Estimated by a model fitted to DFT

ML-HSE06 run on zinc-blende ZnTe, Be on Zn's site next to Mg on Zn's site finished: binding energy in the neutral charge state = 0.08 eV
ML-HSE06 run on BN (F-43m), complex of a single B vacancy and the Ge-on-B substitution at nearest-neighbour separation finished: binding energy with pair and constituents neutral = 5.21 eV
estimated HSE06 run on alpha-Al2O3 (R-3c), O_i defect and a single Cl atom replacing O on neighbouring sites finished: binding energy (positive if they attract) (Cl_O(+1) + O_i(+1) → Cl_O–O_i(+2)) = -0.07 eV
ML-estimated HSE06 run on MgO (Fm-3m), O vacancy and Be on the Mg sublattice side by side finished: binding energy (positive if they attract) (Be_Mg(0) + v_O(0) → Be_Mg–v_O(0)) = 0.21 eV
ML-estimated HSE06 run on beta-Si3N4 (P63/m), Ca on Si's site next to Sc on Si's site finished: charge-conserving binding energy for Ca_Si(-1) + Sc_Si(-1) → Ca_Si–Sc_Si(-2) = -0.3 eV
surrogate HSE06 run on monoclinic HfO2, Li_i interstitial next to interstitial nitrogen finished: binding energy (positive if they attract) (between neutral defects) = 3.49 eV
estimated HSE06 run on diamond-cubic Ge (Fd-3m), complex of substitutional Te on the Ge sublattice and interstitial Co finished: binding energy of the neutral pair = -0.12 eV
ML-estimated HSE06 run on monoclinic ZrO2 (P21/c), Ge on Zr's site next to P on Zr's site finished: binding energy (positive if they attract) (Fermi level at the host's own trapped hole's level) = 0.41 eV
ML-predicted HSE06 run on rhombohedral LaAlO3, nearest-neighbor pair of Ti substituting for La and a C atom occupying a La site finished: association energy for C_La(-2) + Ti_La(0) → C_La–Ti_La(-2) = 1.25 eV
surrogate HSE06 run on wurtzite BeO, N-on-O substitution adjacent to Li on the Be sublattice finished: energy gain upon Li_Be(0) + N_O(+2) → Li_Be–N_O(+2) = 2.8 eV
surrogate HSE06 run on rutile TiO2, first-neighbour pair formed by As at a site normally held by Ti and the Nb_Ti substitutional defect finished: binding energy (positive if they attract) (As_Ti(-1) + Nb_Ti(+1) → As_Ti–Nb_Ti(0)) = 0.11 eV
ML-predicted HSE06 run on wurtzite AlN (P63mc), Ca on Al's site next to Sn on Al's site finished: binding energy for Ca_Al(+1) + Sn_Al(+1) → Ca_Al–Sn_Al(+2) = -0.2 eV
ML-HSE06 run on crystalline InGaZnO4, with Ga and Zn ordered in rows, nearest-neighbor pair of germanium substituting for zinc and a Be_Ga substitution finished: complex binding energy for total charge +2 = 0.08 eV
ML-predicted HSE06 run on zinc-blende GaAs (F-43m), complex of S occupying one As site and the P_Ga substitutional defect at nearest-neighbour separation finished: complex binding energy with E_F at the valence band's top = -0.91 eV
ML-estimated HSE06 run on zinc-blende CdTe (F-43m), Te vacancy beside I replacing a Te atom finished: Fermi-level-dependent binding energy at mid-gap = -0.44 eV
ML-HSE06 run on rutile GeO2, complex of Ti at a site normally held by Ge and Sb occupying one Ge site at nearest-neighbour separation finished: binding energy (Fermi level at the valence band's top) = 0.05 eV